Learned estimates of DFT results for materials that may not exist (not simulated directly)

ML-r²SCAN run on PdZr2Ag [Fm-3m], (100) slab finished: specific surface energy = 1.59 J/m2
ML-r2SCAN+rVV10 run on Sr2SeI2 [R-3m] finished: conduction-band effective mass = 0.62 m0
ML-r²SCAN run on Mg3Ir on amorphous HfO2 with 4.5 O/nm² between them (remark: a learned potential made the glass) finished: work of separation W_sep without relaxation = 3.42 J/m2
ML-r²SCAN run on cobalt metal [P63/mmc], isolated V impurity finished: impurity solution energy relative to its pure element = -0.38 eV
ML-HSE06 with spin–orbit coupling run on Mg0.9375Zn0.0625S/GaSb0.375P0.625 heterojunction on GaAs(001) (remark: this method failed a lab check) finished: valence band step from the second layer to the first layer = -2.48 eV
ML-r²SCAN run on Au2Ga2Te [P63/mmc], neutral Ga vacancy, Ga-rich finished: E_f = 1.03 eV
an ML model of a dielectric-dependent hybrid with spin–orbit coupling run on BaSnO3/RbTaO3 on KNbO3(001) (remark: this method failed a lab check) finished: valence band step from the second layer to the first layer = -0.32 eV
ML-HSE run on SbTeCl [P21/c], (010) slab, from the bulk band edges finished: ionisation energy = 5.88 eV
ML-HSE run on Rb10Fe3SbF22 [Pnnm] finished: ε_inf = 2.11
ML-r2SCAN with HSE06 band edges run on zinc metagermanate [R3c], Al_Ge, at the chemical potential limit most favorable to the defect (remark: further charges may be stable) finished: formation energy (E_F = E_g/2) = 0.73 eV
ML-r2SCAN+rVV10 run on CuPd(110) on Ta-ended Ta2N(10−11) (ε-Fe2N structure) (remark: this method failed a lab check) finished: work of separation W_sep = 4.59 J/m2
ML-DD-RSH-CAM run on LaCdS2 [P21/c], Ce_Cd (remark: further charges may be stable) finished: charge-state transition level (+1/0) referenced to the VBM = 1.36 eV
ML-r2SCAN with HSE06 band edges run on Mg2HfO4 [C2/m], Ga_Mg, at the chemical potential limit most favorable to the defect (remark: further charges may be stable) finished: formation energy (E_F = E_g/2) = -0.94 eV
ML-r²SCAN run on amorphous SiO2/HfO2 stack with an oxide layer whose cations are 75% cerium and 25% beryllium (remark: a learned potential made the glass; this method failed a lab check; the HfO2 is largely crystalline) finished: shift in threshold voltage = -0.424 V
ML-r2SCAN+rVV10 run on SiHfTe3 [P4mm] finished: formation energy per atom = -0.46 eV atom⁻¹
ML-r²SCAN run on Sc2Al7GaN10 [P321] finished: formation energy per atom = -1.54 eV atom⁻¹